# Output of a DFT surrogate for known or invented materials (not simulated directly)

rhombohedral GaMg3Sr2 (space group R-3m, No. 166) / ML-DFT (r2SCAN) / bulk modulus B 31.2 GPa